Formula, Functional, Remark, Schottky barrier to the conduction band [eV]
VPt2/ZnO(000-1) Schottky contact, ML-r2SCAN with HSE06 band edges, this method failed a lab check, 0.2
"Nb3Pt on Si(111), with segregated Pt", ML-r2SCAN with HSE06 band edges, this method failed a lab check, 0.5
MoNi4 on GaN(0001), ML-r2SCAN with HSE06 band edges, this method failed a lab check, 1.2
TiZn3 on Ge(001), ML-r2SCAN with HSE06 band edges, this method failed a lab check, 0.4
MgGa2/ZnS(110) Schottky contact, ML-r2SCAN with HSE06 band edges, this method failed a lab check, 1.1
TaSn2/β-Ga2O3(100) Schottky contact, ML-r2SCAN with HSE06 band edges, this method failed a lab check, 0.7
"Pd3Pb/Si(001) Schottky contact, with interfacial W", ML-r2SCAN with HSE06 band edges, this method failed a lab check, 0.6
TiPt3/SiGe(001) Schottky contact, ML-r2SCAN with HSE06 band edges, this method failed a lab check, 0.7
Hf4CuSi4/3C-SiC(001) Schottky contact, ML-r2SCAN with HSE06 band edges, this method failed a lab check, 0.3
Ta2Co/CdSe(0001) Schottky contact, ML-r2SCAN with HSE06 band edges, this method failed a lab check, -0.5
CuSe2/3C-SiC(110) Schottky contact, ML-r2SCAN with HSE06 band edges, this method failed a lab check, 0.2
Mg2La/CdZnTe2(001) Schottky contact, ML-r2SCAN with HSE06 band edges, this method failed a lab check, 0.2